1. CuAu(101) on Ta2O5(111) (B-type pentoxide structure): ML-r²SCAN+rVV10 (remark: this method failed a lab check) work of separation 0.74 J/m2
2. melt-quenched amorphous Hf₁₈.₅Al₁₁Zr₈.₃O₄₆N₁₆.₂: ML-r²SCAN+rVV10 (remark: a learned potential made the glass) energy of formation -3.02 eV per atom
3. Pt₂Bi₃Br₂ [R3̄m]: ML-r²SCAN predicted bandgap 0.00 eV
4. Fe [Im-3m], dilute Si solute: ML-r²SCAN enthalpy of solution from the pure element -1.07 eV
5. melt-quenched amorphous AsSe (atomic ratio As:Se = 46:54): an ML model of a learned potential mass density 4.25 g/cc
6. Tl₂CdMnF₆ [Fm3̄m]: ML-r²SCAN+U incompressibility 72 GPa
7. Ag3TaTe3Se [Pmn21], N on Se's site: ML-r²SCAN+rVV10 with HSE06 band edges (remark: further charges may be stable) trap level Et − Ev (0/1−) 0.08 eV
8. Cu(111) on ZrO2(001) (baddeleyite structure): ML-r²SCAN+rVV10 with HSE06 band edges Ec − EF at the interface 1.27 eV